Machine-learning estimates, not calculations

F-43m AlP(110) on Pbcn CaNb2O6(100)
functional: ML-r2SCAN+rVV10
work of separation: 0.46 J/m²

hexagonal CaAgAs(10-10) with a hexagonal Co(0001) overlayer
functional: ML-r2SCAN+rVV10
remark: this method failed a lab check: work of separation
work of separation: 2.4 J/m²

tetragonal SnO₂(110) with a cubic ZrRu(110) overlayer
functional: ML-r2SCAN+rVV10
remark: this method failed a lab check: work of separation
work of separation: 3.15 J/m²

P4/mmm TiAl(101) on R-3c AlF3(0001)
functional: ML-r2SCAN+rVV10
remark: this method failed a lab check: work of separation
work of separation: 1.25 J/m²

cubic Pt(111) with a cubic PaIr₃(111) overlayer
functional: ML-r2SCAN+rVV10
work of separation: 4.71 J/m²

orthorhombic MgB₇(011) with a tetragonal Ba₂ZnN₂(110) overlayer
functional: ML-r2SCAN+rVV10
work of separation: 1.75 J/m²

orthorhombic Sr₂GeSe₄(100) with a cubic PbS(110) overlayer
functional: ML-r2SCAN+rVV10
work of separation: 0.65 J/m²

trigonal HfTe₂(0001) with a TiSi₂(001) (Cmcm) overlayer
functional: ML-r2SCAN+rVV10
work of separation: 0.54 J/m²

tetragonal PbF₄(001) with a tetragonal K₂PtCl₄(001) overlayer
functional: ML-r2SCAN+rVV10
work of separation: 0.45 J/m²

hexagonal SrAs(10-10) with an orthorhombic OsP₂(010) overlayer
functional: ML-r2SCAN+rVV10
work of separation: 1.47 J/m²

tetragonal SnO(001) with a cubic PtIn₂(111) overlayer
functional: ML-r2SCAN+rVV10
remark: this method failed a lab check: work of separation
work of separation: 0.5 J/m²

hexagonal TaB₂(10-11) with a cubic YRh₂(110) overlayer
functional: ML-r2SCAN+rVV10
work of separation: 3.62 J/m²

Fm-3m Cu(111) on C2/m CoGe(110)
functional: ML-r2SCAN+rVV10
work of separation: 3.1 J/m²

cubic Ta(100) with a tetragonal WB(001) overlayer
functional: ML-r2SCAN+rVV10
work of separation: 5.02 J/m²

Pm-3m NiAl(110) on R-3m RbSmSe2(10-14)
functional: ML-r2SCAN+rVV10
remark: this method failed a lab check: work of separation
work of separation: 0.67 J/m²

cubic MgAl₂O₄(110) with a cubic SrTl(110) overlayer
functional: ML-r2SCAN+rVV10
remark: this method failed a lab check: work of separation
work of separation: 1.14 J/m²